Formula & Functional & Remark & Mass per unit volume [g/cm³] \\
\hline
amorphous Fe41B22Co22Hf15 & ML-DFT-r2SCAN & a learned potential made the glass & 9.4 \\
amorphous Ta39Pb28Co21Hf12 oxide & ML-r²SCAN+rVV10 & a learned potential made the glass & 7.9 \\
amorphous Nb48Si45La7 oxide & ML-r²SCAN+rVV10 & a learned potential made the glass & 3.5 \\
amorphous Zr5Se74S21 & ML-r²SCAN+rVV10 & a learned potential made the glass & 3.8 \\
amorphous 55In2O3·45SiO2 & ML-r²SCAN+rVV10 & a learned potential made the glass & 5.6 \\
Ni34Co27B19P20 amorphous alloy & ML-DFT-r2SCAN & a learned potential made the glass & 7.3 \\
a-In69Te31 & ML-r²SCAN+rVV10 & a learned potential made the glass & 6.2 \\
Ni90As10 amorphous alloy & ML-r²SCAN+rVV10 & a learned potential made the glass & 8.8 \\
amorphous Ti42Y27Hf19Si12 oxide & ML-r²SCAN+rVV10 & a learned potential made the glass & 5.3 \\
amorphous 62HfO2·15BaO·14GeO2·9ZrO2 & ML-r²SCAN+rVV10 & a learned potential made the glass & 7.6 \\
amorphous Fe40Co26Si24B10 & ML-DFT-r2SCAN & a learned potential made the glass & 7.0 \\
amorphous Ga54B39Al7 oxide & ML-r²SCAN+rVV10 & a learned potential made the glass & 3.9 \\